Rough figures, taken from calculations and perturbed at random

{"compound": "rhombohedral LaAlO3", "system": "Ca interstitial migration, +2 charge state", "method": "approximate HSE06", "migration barrier height along [1 2 -1] [eV]": 1.15}
{"compound": "α-quartz GeO2", "system": "Ta interstitial migration, +2 charge state, unpaired electrons: 1", "method": "approximate HSE06", "remark": "In r2SCAN a form with the displaced host atom further from the guest, or the host further rearranged, lies up to 0.3 eV below the lowest compact form", "migration barrier height along [0 0 1] [eV]": 0.92}
{"compound": "bulk 2H-WS2", "system": "Ag interstitial migration, +1 charge state", "method": "approximate HSE06", "energy barrier for migration within the (0 0 1) plane [eV]": 0.02}
{"compound": "fcc Cu", "system": "F interstitial migration", "method": "approximate r2SCAN", "barrier to long-range migration in three dimensions [eV]": 0.21}
{"compound": "zinc-blende ZnS", "system": "Ru interstitial migration, +2 charge state", "method": "approximate HSE06", "remark": "If the spin changes on the way, to 2 unpaired electrons, the barrier in r2SCAN in the smaller cell could be as low as 1.80 eV; If the spin changes on the way, to 4 unpaired electrons, the barrier in r2SCAN could be as low as 1.71 eV; If the spin changes on the way, to 4 unpaired electrons, the barrier in HSE06 could be as low as 1.87 eV", "barrier to long-range migration in three dimensions [eV]": 2.45}
{"compound": "monoclinic HfO2", "system": "C interstitial migration, -2 charge state", "method": "approximate HSE06", "energy barrier for migration within the (1 0 0) plane [eV]": 2.37}
{"compound": "θ-Al2O3", "system": "diffusion of the S_O-Va_O complex, +2 charge state", "method": "approximate r2SCAN", "migration barrier height along [0 1 0] [eV]": 2.36}
{"compound": "rutile SnO2", "system": "diffusion of the Sr_Sn-Va_Sn complex, -6 charge state", "method": "approximate r2SCAN", "remark": "The guest and the vacancy have formal charges of one sign, so they may repel, and be kept together only by the definition", "barrier to long-range migration in three dimensions [eV]": 2.68}
{"compound": "zinc-blende GaAs", "system": "Mg interstitial migration, +2 charge state", "method": "approximate r2SCAN", "barrier to long-range migration in three dimensions [eV]": 0.95}
{"compound": "fluorite-type CaF2", "system": "vanadium interstitial migration, +2 charge state, unpaired electrons: 3", "method": "approximate r2SCAN", "remark": "r2SCAN's barrier changed by -0.35 eV from the smaller supercell to the larger, so it may not be converged in the cell's size", "barrier to long-range migration in three dimensions [eV]": 2.78}
{"compound": "bulk 2H-MoS2", "system": "Zr interstitial migration, neutral", "method": "approximate r2SCAN", "remark": "In r2SCAN a form with the displaced host atom further from the guest, or the host further rearranged, lies up to 0.3 eV below the lowest compact form", "energy barrier for migration within the (0 0 1) plane [eV]": 1.13}
{"compound": "bcc W", "system": "N interstitial migration", "method": "approximate r2SCAN", "barrier to long-range migration in three dimensions [eV]": 0.91}
{"compound": "TaN", "space_group": "P-6m2", "system": "Ge migration by the vacancy mechanism, WC-type, on Ta's site, paired with a vacancy of Ta", "method": "approximate r2SCAN", "energy barrier for migration within the (0 0 1) plane [eV]": 2.76}
{"compound": "In2O3", "space_group": "Ia-3", "system": "As migration by the interstitial mechanism, bixbyite, charge +5", "method": "approximate r2SCAN", "remark": "r2SCAN's barrier changed by -0.31 eV from the smaller supercell to the larger, so it may not be converged in the cell's size; In r2SCAN a form with the displaced host atom further from the guest, or the host further rearranged, lies up to 0.2 eV below the lowest compact form", "barrier to long-range migration in three dimensions [eV]": 0.78}
{"compound": "4H-SiC", "system": "diffusion of the As_Si-Va_Si complex, +1 charge state", "method": "approximate r2SCAN", "remark": "The program warned of excitonic_instability at the lowest form or on the highest hop, so an electronic state may not be the lowest; At the highest saddle the closed shell isn't the lowest electronic state; If the spin changes on the way, to 2 unpaired electrons, the barrier in r2SCAN could be as low as 5.51 eV", "migration barrier at least along [1 2 0] [eV]": 6.36}
{"compound": "BeO", "space_group": "P63mc", "system": "Br migration by the interstitial mechanism, wurtzite, charge -1", "method": "approximate r2SCAN", "barrier to long-range migration in three dimensions [eV]": 2.57}